* A15 Mo, Mn in dilute solid solution: ML-r²SCAN E$_{sol}$ relative to the pure solute element 0.25 eV
* URb$_{2}$S$_{4}$ (I4$_{1}$/a), neutral sulfur vacancy, sulfur chemical potential at its upper limit: ML-r²SCAN formation enthalpy 1.49 eV
* Im-3m Nb(110) on C2/c Ba2ZnO3(001): ML-r2SCAN+rVV10 with HSE06 band edges (remark: this method failed a lab check) φ$_{Bn}$ 0.81 eV
* MnSc$_{3}$C$_{3}$ (Cmcm), neutral carbon vacancy, carbon chemical potential at its upper limit: ML-r²SCAN formation enthalpy 1.17 eV
* Sn$_{2}$Be$_{2}$As$_{3}$P (C2), phosphorus vacancy: ML-DD-RSH-CAM (remark: further charges may be stable) (0/+) charge transition level above the VBM 0.54 eV
* IrZr/hafnium silicate stack, with 7 interfacial O atoms per nm²: ML-r²SCAN (remark: a learned potential made the glass; this method failed a lab check) gate electrode EWF 4.27 eV
* non-crystalline Ti$_{0.42}$Si$_{0.37}$Y$_{0.21}$O$_{x}$N$_{y}$ (N/(N+O) = 0.33): ML-HSE (remark: a learned potential made the glass) estimated band gap (tail states included) 3.22 eV
* Sn$_{2}$SbTe$_{2}$ bilayer: ML-r2SCAN+rVV10 (remark: this method failed a lab check) energy per unit area required to separate the layers 0.382 J/m^2
* Gd3Si2O8Br (Ima2), Gd migration by the vacancy mechanism, charge: 3, path: the easiest: ML-r2SCAN on a learned potential's paths diffusion barrier 2.93 eV
* In$_{9}$Tl$_{2}$Li$_{3}$Se$_{14}$ (I$\bar{4}$2d): ML-HSE06+D3 estimated energy band gap 1.62 eV
* MgCu$_{4}$O$_{3}$ (P2): ML-r²SCAN electronic contribution to the dielectric constant from r2SCAN 7.56
* zirconium diselenide monolayer in contact with titanium carbide (100): ML-r2SCAN+rVV10 with HSE06 band edges (remark: this method failed a lab check) φ$_{Bn}$ 0.25 eV
* Zr4PdRu2Pt (Pmc21): ML-r²SCAN ΔH$_{f}$ -0.75 eV atom⁻¹
* Sb(0001) on Zr-ended CaZrO3(010) (orthorhombic perovskite structure): ML-r2SCAN+rVV10 (remark: this method failed a lab check) reversible work per unit area to separate the interface into two free surfaces 0.43 J/m^2
* PtCo$_{2}$Nb (I4/mmm): ML-r²SCAN plasma energy 3.77 eV
* Rb2CdO2 (P2/c), O vacancy: ML-HSE (remark: further charges may be stable) (0/+) charge transition level above the VBM 1.67 eV
* Ga$_{4}$BaP$_{2}$O$_{12}$ (I4/m): ML-r²SCAN direction-averaged coefficient of linear thermal expansion (CLTE) at room temperature 6.8 10⁻⁶/K
* non-crystalline Ga$_{0.85}$Nb$_{0.15}$O$_{1.65}$: ML-r²SCAN (remark: a learned potential made the glass) static relative permittivity 12.6
* Br in Au at 900 K: ML-r²SCAN GB segregation free energy -0.53 eV
* Ir$_{2}$SrGe$_{2}$ (I4/mmm): ML-r²SCAN (remark: without LO-TO splitting) highest phonon wavenumber at q = 0 (without LO–TO splitting) 246 cm^-1
* AlMg$_{2}$AgSe$_{4}$ (I$\bar{4}$), silver vacancy: ML-DD-RSH-CAM (remark: further charges may be stable) (-/0) charge transition level above the VBM 0.69 eV
* Zn$_{4}$Te$_{3}$Se (P$\bar{4}$3m), interstitial zinc (Zn$_{i}$) diffusion, ion charge: 2, path: the easiest: ML-r2SCAN+rVV10 on a learned potential's paths diffusion barrier 0.48 eV
* amorphous As10Sb9S81: ML-HSE (remark: a learned potential made the glass) estimated bandgap without tail states 2.51 eV
* diplatinum silicide/β-Ga$_{2}$O$_{3}$(001): ML-r²SCAN interface energy 1.01 J/m^2
* non-crystalline Sn$_{0.83}$Si$_{0.11}$In$_{0.06}$O$_{1.97}$: ML-r²SCAN (remark: a learned potential made the glass) static relative permittivity 13.7
* TiZrBa$_{2}$O$_{6}$ (Fm$\bar{3}$m), oxygen-site fluorine, in the growth limit that most favours this defect: ML-r2SCAN with HSE06 band edges (remark: further charges may be stable) ΔH$_{f}$ (E$_{F}$ = E$_{VBM}$ + E$_{g}$/2) -1.44 eV
* TaYSr$_{2}$O$_{6}$ (Fm$\bar{3}$m), interstitial titanium atom: ML-DD-RSH-CAM (remark: further charges may be stable) (0/+) charge transition level above the VBM 5.62 eV
* Ag$_{2}$Sc$_{4}$Te$_{4}$AsP (Cm): ML-HSE estimated energy band gap 0.32 eV
* CrNaP$_{2}$S$_{7}$ (Pnma): ML-r²SCAN static k value 8.1
* Sc$_{3}$NiO$_{6}$ (Ibca): ML-HSE electronic contribution to the dielectric constant 4.64
* Sn$_{4}$Zn$_{8}$Zr$_{3}$Y (11$\bar{2}$0) surface (P3m1): ML-r²SCAN O adsorption energy (r2SCAN) -2.19 eV
* Ir$_{3}$YB$_{2}$ (10$\bar{1}$0) surface (P6/mmm): ML-r²SCAN WF 4.35 eV